Surrogate-model predictions

a cubic Sr<sub>3</sub>SnO (110)/orthorhombic Sr<sub>3</sub>GeO (010) junction was studied in ML-predicted r2SCAN+rVV10 (remark: this method failed a lab check: work of separation), where its work of separation equals 1.05 J/m². Within ML-predicted r2SCAN+rVV10, Fd-3m LaRh2(100) on P63mc GaN(11-20) (remark: this method failed a lab check: work of separation) is found to have a work of separation of 2.3 J/m². Within ML-predicted r2SCAN+rVV10, an orthorhombic Cu<sub>2</sub>HgSiSe<sub>4</sub> (110)/monoclinic HfO<sub>2</sub> (10-1) junction is found to have a work of separation of 0.55 J/m². a cubic Pt (110)/rhombohedral CuInO<sub>2</sub> (11-20) junction was studied in ML-predicted r2SCAN+rVV10 (remark: this method failed a lab check: work of separation), where its work of separation equals 2.22 J/m². an orthorhombic TaB (010)/hexagonal TaB<sub>2</sub> (10-11) junction was studied in ML-predicted r2SCAN+rVV10, where its work of separation equals 4.55 J/m². Within ML-predicted r2SCAN+rVV10, a hexagonal Co (10-10)/cubic Rb<sub>2</sub>Te (110) junction (remark: this method failed a lab check: work of separation) is found to have a work of separation of 0.79 J/m². Within ML-predicted r2SCAN+rVV10, a hexagonal VB<sub>2</sub> (10-12)/orthorhombic Li<sub>2</sub>PdO<sub>2</sub> (011) junction (remark: this method failed a lab check: work of separation) is found to have a work of separation of 2.07 J/m². Within ML-predicted r2SCAN+rVV10, Pna21 ZnCl2(110) on I41/amd ZrSiO4(100) is found to have a work of separation of 0.66 J/m². Within ML-predicted r2SCAN+rVV10, a rhombohedral KPrO<sub>2</sub> (0001)/orthorhombic Ba<sub>2</sub>PdF<sub>6</sub> (100) junction is found to have a work of separation of 0.77 J/m². P-62m Pd2Si(10-10) on P63/mmc C(0001) was studied in ML-predicted r2SCAN+rVV10, where its work of separation equals 0.48 J/m². Within ML-predicted r2SCAN+rVV10, Hf(0001) on SiO2(100) (rutile structure) (remark: this method failed a lab check: a work of adhesion's change between two substrates) is found to have a work of separation of 1.41 J/m². a tetragonal LuVO<sub>4</sub> (110)/orthorhombic Li<sub>2</sub>PdO<sub>2</sub> (011) junction was studied in ML-predicted r2SCAN+rVV10, where its work of separation equals 0.48 J/m². Within ML-predicted r2SCAN+rVV10, a trigonal CaZn<sub>2</sub>P<sub>2</sub> (0001)/orthorhombic Cs<sub>2</sub>Se<sub>3</sub> (110) junction is found to have a work of separation of 0.43 J/m². a rhombohedral Bi<sub>4</sub>Se<sub>3</sub> (0001)/tetragonal Zr<sub>2</sub>Si (211) junction was studied in ML-predicted r2SCAN+rVV10, where its work of separation equals 2.08 J/m². Within ML-predicted r2SCAN+rVV10, a cubic Fe<sub>3</sub>Si (111)/orthorhombic Cs<sub>2</sub>Se<sub>3</sub> (110) junction (remark: this method failed a lab check: work of separation) is found to have a work of separation of 0.95 J/m². Within ML-predicted r2SCAN+rVV10, Bi (0001) on tugarinovite-type MoO<sub>2</sub> (010) (remark: this method has passed no lab check, and failed one on pairs that react) is found to have a work of separation of 0.44 J/m². Co (0001) on TiAl-terminated antiperovskite-type Ti<sub>3</sub>AlN (111) was studied in ML-predicted r2SCAN+rVV10 (remark: this method has passed no lab check, and failed one on pairs that react), where its work of separation equals 4.76 J/m². a rhombohedral PtTe (0001)/monoclinic Nb<sub>2</sub>Se<sub>3</sub> (10-1) junction was studied in ML-predicted r2SCAN+rVV10, where its work of separation equals 0.44 J/m². Within ML-predicted r2SCAN+rVV10, a cubic SrSe (100)/cubic NaBr (100) junction is found to have a work of separation of 0.25 J/m². Within ML-predicted r2SCAN+rVV10, a cubic PbSe (100)/tetragonal PdS (001) junction is found to have a work of separation of 0.85 J/m². a hexagonal Ti (10-10)/trigonal SrMg<sub>2</sub>Sb<sub>2</sub> (10-11) junction was studied in ML-predicted r2SCAN+rVV10 (remark: this method failed a lab check: work of separation), where its work of separation equals 1.6 J/m². Cmcm V2B3(010) on P-3m1 La2O2Se(0001) was studied in ML-predicted r2SCAN+rVV10 (remark: this method failed a lab check: work of separation), where its work of separation equals 1.76 J/m². P63/mmc Sm(0001) on R-3m ScAlCO(01-12) was studied in ML-predicted r2SCAN+rVV10 (remark: this method failed a lab check: work of separation), where its work of separation equals 1.8 J/m². Cmc21 Rb2Se3(110) on P-3m1 Mg3Sb2(0001) was studied in ML-predicted r2SCAN+rVV10, where its work of separation equals 0.58 J/m².